{"formula": "orthorhombic SnInSr4N2", "sg": "Amm2, no. 38", "xc": "ML-r2SCAN+rVV10", "maximum plasma frequency [eV]": 4.27}
{"formula": "hexagonal Hf4ZnN2S", "sg": "P6_3/mmc, no. 194", "xc": "ML-r2SCAN", "maximum plasma frequency [eV]": 3.53}
{"formula": "orthorhombic Sc3GeN", "sg": "Cmcm, no. 63", "xc": "ML-r2SCAN", "maximum plasma frequency [eV]": 4.90}
{"formula": "rhombohedral Pt4Pd12Sn2Zr3Y3", "sg": "R-3m, no. 166", "xc": "ML-r2SCAN", "maximum plasma frequency [eV]": 3.28}
{"formula": "orthorhombic Sn2Mg3CuTe8", "sg": "Imm2, no. 44", "xc": "ML-r2SCAN", "maximum plasma frequency [eV]": 1.86}
{"formula": "Ti4HfAl", "sg": "P4/mmm", "xc": "ML-r2SCAN", "maximum plasma frequency [eV]": 3.78}
{"formula": "ThZrN2", "sg": "R-3m", "xc": "ML-r2SCAN", "maximum plasma frequency [eV]": 6.47}
{"formula": "trigonal Ag2ScYGe2", "sg": "P3m1, no. 156", "xc": "ML-r2SCAN", "maximum plasma frequency [eV]": 1.72}
{"formula": "monoclinic SnNiCa", "sg": "P2_1/c, no. 14", "xc": "ML-r2SCAN", "maximum plasma frequency [eV]": 2.81}
{"formula": "orthorhombic Ga2AlCa5Sb", "sg": "Cmce, no. 64", "xc": "ML-r2SCAN", "maximum plasma frequency [eV]": 2.28}
{"formula": "hexagonal BiTe7Mo3Pt2", "sg": "P-6m2, no. 187", "xc": "ML-r2SCAN", "maximum plasma frequency [eV]": 2.18}
{"formula": "orthorhombic V2NbSc2B6", "sg": "Cmmm, no. 65", "xc": "ML-r2SCAN", "maximum plasma frequency [eV]": 3.84}
{"formula": "tetragonal Al6ZrNb", "sg": "P4/mmm, no. 123", "xc": "ML-r2SCAN", "maximum plasma frequency [eV]": 3.20}
{"formula": "tetragonal AlIr5Mg4", "sg": "P4/mmm, no. 123", "xc": "ML-r2SCAN", "maximum plasma frequency [eV]": 7.61}
{"formula": "triclinic PdZn2Sr8", "sg": "P-1, no. 2", "xc": "ML-r2SCAN", "maximum plasma frequency [eV]": 2.12}
{"formula": "monoclinic Pt5Pd4Li2", "sg": "C2/m, no. 12", "xc": "ML-r2SCAN", "maximum plasma frequency [eV]": 4.45}
{"formula": "hexagonal ZnPd3Y2", "sg": "P6_3/mmc, no. 194", "xc": "ML-r2SCAN", "maximum plasma frequency [eV]": 4.58}
{"formula": "monoclinic SnIn2Mg2", "sg": "C2/c, no. 15", "xc": "ML-r2SCAN", "maximum plasma frequency [eV]": 7.01}
{"formula": "tetragonal Zn2Ir4ZrGe", "sg": "P4/mmm, no. 123", "xc": "ML-r2SCAN", "maximum plasma frequency [eV]": 4.55}
{"formula": "In4Ag2Ga", "sg": "P1", "xc": "ML-r2SCAN", "maximum plasma frequency [eV]": 6.31}
{"formula": "hexagonal Zn2Sr3Y", "sg": "P6/mmm, no. 191", "xc": "ML-r2SCAN", "maximum plasma frequency [eV]": 2.66}
{"formula": "hexagonal Pb3Sr10S3", "sg": "P-62m, no. 189", "xc": "ML-r2SCAN", "maximum plasma frequency [eV]": 0.75}
{"formula": "TiCoIn5", "sg": "P4/mmm", "xc": "ML-r2SCAN", "maximum plasma frequency [eV]": 3.98}
{"formula": "hexagonal Ga2SnRhTi2", "sg": "P-6m2, no. 187", "xc": "ML-r2SCAN", "maximum plasma frequency [eV]": 3.08}